Estimated by a model fitted to DFT

Crystal; Space group; System; Method; Remark; Result
monoclinic HfO2; P21/c; Ti on Hf's site next to W on Hf's site; estimated HSE06; shallow levels aren't counted; transition level above valence band (0/-1) 3.81 eV
diamond (C); -; Mg at a substitutional site complexed with N in an interstitial position; ML-HSE06; shallow levels aren't counted; transition level above valence band (0/-1) 2.85 eV
wurtzite AlN; P63mc; Na on Al's site next to Na on Al's site; estimated HSE06; shallow levels aren't counted; transition level above valence band (-1/-2) 1.78 eV
m-ZrO₂; -; Cl in an interstitial position complexed with F in an interstitial position; estimated HSE06; shallow levels aren't counted; transition level above valence band (0/-1) 2.78 eV
beta-Si₃N₄; No. 176; Si-site In complexed with O in an interstitial position; ML-HSE06; shallow levels aren't counted; transition level above valence band (0/-1) 0.92 eV
diamond cubic Si; -; C in an interstitial position complexed with Fe in an interstitial position; ML-HSE06; shallow levels aren't counted; transition level above valence band (+1/0) 0.33 eV
α-quartz SiO₂; No. 154; O-site C complexed with a Si vacancy; estimated HSE06; shallow levels aren't counted; transition level above valence band (+1/0) 3.84 eV
bixbyite In₂O₃; -; In-site P complexed with O-site S; estimated HSE06; shallow levels aren't counted; transition level above valence band (+2/0) 2.39 eV
2H-WSe₂; -; W-site Ti complexed with W-site Zr; ML-HSE06; shallow levels aren't counted; transition level above valence band (-2/-3) 1.2 eV
wurtzite GaN; No. 186; Ga-site Ta complexed with Ga-site W; ML-predicted HSE06; shallow levels aren't counted; transition level above valence band (+5/+4) 0.47 eV
alpha-Al₂O₃; -; Al-site Y complexed with Co in an interstitial position; ML-predicted HSE06; shallow levels aren't counted; transition level above valence band (0/-1) 7.03 eV
rutile SnO2; P42/mnm; Si on O's site next to interstitial F; estimated HSE06; shallow levels aren't counted; transition level above valence band (0/-1) 2.65 eV
cubic Y2O3; Ia-3; Cl on O's site next to a vacancy of Y; ML-predicted HSE06; shallow levels aren't counted; transition level above valence band (+1/0) 1.22 eV
tungstenite (WS₂); No. 194; W-site Zr complexed with F in an interstitial position; surrogate HSE06; shallow levels aren't counted; transition level above valence band (-1/-2) 0.76 eV
4H-SiC; -; C-site Be complexed with Si-site Ga; surrogate HSE06; shallow levels aren't counted; transition level above valence band (+1/0) 0.41 eV
c-BN; -; B-site W complexed with B-site W; ML-predicted HSE06; shallow levels aren't counted; transition level above valence band (+5/+4) 0.44 eV
tetragonal GeO₂; -; O-site Cl complexed with Co in an interstitial position; estimated HSE06; shallow levels aren't counted; transition level above valence band (+4/+3) 0.12 eV
β-Ga2O3; C2/m; Ba on Ga's site next to interstitial O; ML-estimated HSE06; shallow levels aren't counted; transition level above valence band (0/-1) 2.04 eV
HfZrO₄; No. 7; Hf-site Na complexed with a Zr vacancy, long-range-ordered alloy; ML-HSE06; shallow levels aren't counted; transition level above valence band (-4/-5) 2.25 eV